Surrogate-model predictions

Ni-site I with an adjacent Ni vacancy in NiSi2 (space group Fm-3m) (fluorite-type) was studied in ML-estimated r2SCAN, where its migration barrier equals 3.11 eV. Within ML-predicted r2SCAN, Be(i), q = 0 in SiC (3C) is found to have a migration barrier of 2.17 eV. Diffusing C interstitials, q = +4 in In2O3 (bixbyite) was studied in estimated HSE06, where its kinetic barrier to long-range diffusion equals 1.82 eV. Within surrogate r2SCAN, B(i) carrying total charge +1 in HfZrO4 (space group Pc) (ordered ferroelectric) is found to have a migration energy of 1.29 eV. The 0 state of Ni_int in ZrO2 (tetragonal) was studied in ML-estimated r2SCAN, where its energy barrier for diffusion (excluding formation) equals 1.24 eV. Within ML-predicted HSE06, Mo(i) in the +3 charge state in β-Ga2O3 is found to have a diffusion barrier of 1.43 eV. Within ML-r2SCAN, diffusing Ru interstitials carrying total charge +1 in rhombohedral YOF is found to have an energy barrier for diffusion (excluding formation) of 2.13 eV. The interstitial Nb atom carrying total charge +5 in hexagonal La2O3 was studied in ML-estimated r2SCAN, where its kinetic barrier to long-range diffusion equals 1.67 eV. Nb on the Ga site paired with a Ga vacancy, q = -1 in GaP (zinc-blende) was studied in ML-estimated r2SCAN, where its migration enthalpy equals 2.18 eV. Al_Si with a neighbouring V_Si in C54 TiSi2 was studied in ML-estimated r2SCAN, where its migration barrier equals 1.06 eV. Within ML-HSE06, the interstitial In atom with charge +1 in rutile SnO2 is found to have a long-range migration barrier of 0.72 eV. Migration of interstitial Ti in InP (space group F-43m) (zinc-blende, charge +3) was studied in ML-predicted HSE06, where its migration barrier equals 1.71 eV. The As interstitial, q = +1 in monoclinic HfO2 was studied in estimated r2SCAN, where its migration energy equals 2.77 eV. F_i in Ir (fcc) was studied in ML-estimated r2SCAN, where its migration barrier equals 1.65 eV. Ta-site Pt with an adjacent Ta vacancy in TaC (rock-salt) was studied in ML-estimated r2SCAN, where its migration barrier equals 4.41 eV. Within estimated r2SCAN, S migration by the interstitial mechanism in GaAs (space group F-43m) (zinc-blende, charge +1) is found to have a migration energy of 0.98 eV. Interstitial Fe atoms [+1] in ZnO (wurtzite) was studied in ML-estimated r2SCAN, where its migration barrier equals 0.46 eV. Ni hopping via vacancies in Ge (space group Fd-3m) (diamond-cubic, on Ge's site, paired with a vacancy of Ge, charge +2) was studied in estimated HSE06, where its migration energy equals 1.06 eV. Within ML-HSE06, Si-site Hf with an adjacent Si vacancy in charge state 0 in silicon is found to have a diffusion barrier of 2.37 eV. Within ML-predicted r2SCAN, interstitial B atoms in Nb (bcc) is found to have an energy barrier for diffusion (excluding formation) of 0.96 eV. Within ML-predicted r2SCAN, Br_O bound to a nearest-neighbour O vacancy [+1] in HfSiO4 (zircon-type) is found to have a migration barrier of 4.16 eV. Within ML-estimated HSE06, Ta atom at an interstitial site [0] in BAs (zinc-blende) is found to have a rate-limiting migration barrier of 2.56 eV. Within ML-predicted r2SCAN, interstitially diffusing Fe, q = +2 in TiO2 (rutile) is found to have a kinetic barrier to long-range diffusion of 1.32 eV. Within ML-estimated r2SCAN, Si(i) carrying total charge +4 in InGaAs2 (ordered zinc-blende) is found to have a rate-limiting migration barrier of 1.52 eV. Within surrogate r2SCAN, nitrogen hopping via vacancies in W (space group Im-3m) (bcc, on W's site, paired with a vacancy of W) is found to have a migration barrier of 1.91 eV. Within ML-r2SCAN, migration of interstitial tungsten in MoS2 (space group P63/mmc) (bulk 2H, charge +3) is found to have a migration energy of 1.45 eV. Within surrogate r2SCAN, calcium migration by the interstitial mechanism in ZrSiO4 (space group I41/amd) (zircon-type, charge +2) is found to have a kinetic barrier to long-range diffusion of 0.25 eV. Vacancy-mediated Bi_C (V_C partner) in the +1 charge state in C (space group Fd-3m) (diamond-cubic) was studied in estimated HSE06, where its migration barrier equals 11.38 eV. The 0 state of Mg_int in Al2O3 (θ-phase) was studied in ML-r2SCAN, where its migration barrier equals 0.58 eV. Ge(i) [+4] in CaF2 (fluorite-type) was studied in ML-predicted HSE06, where its diffusion barrier equals 2.38 eV. Within ML-estimated r2SCAN, F_i^-1 in CdTe (zinc-blende) is found to have a migration enthalpy of 0.93 eV. Within ML-estimated r2SCAN, the +1 state of As_int in wurtzite BeO is found to have a migration barrier of 1.35 eV.